ML-DFT-r2SCAN predicts that La4Y8Zn3Co3 intermetallic in C2/m has a ratio of bulk to shear moduli (K/G) of 2.2.
ML-DFT-r2SCAN gives the hafnium tantalum nitride HfTaN in Pmn2_1 a ratio of bulk to shear moduli (K/G) of 1.7.
ML-r2SCAN+U+rVV10 predicts that CsCuBr3 in C2221 has a ratio of bulk to shear moduli (K/G) of 1.9.
ML-DFT-r2SCAN gives Y3Ir2Pd intermetallic in P4/mmm a ratio of bulk to shear moduli (K/G) of 3.2.
ML-DFT-r2SCAN gives the sodium zinc aluminum oxide NaZn2AlO4 in Pmn2_1 a ratio of bulk to shear moduli (K/G) of 2.8.
ML-DFT-r2SCAN gives the gold magnesium sulfide AuMgS4 in P2/c a ratio of bulk to shear moduli (K/G) of 2.3.
ML-r2SCAN+U predicts that MoCeO4Br in Pc has a ratio of bulk to shear moduli (K/G) of 2.2.
ML-DFT-r2SCAN gives SrSbAl4 in P6/mmm a ratio of bulk to shear moduli (K/G) of 2.0.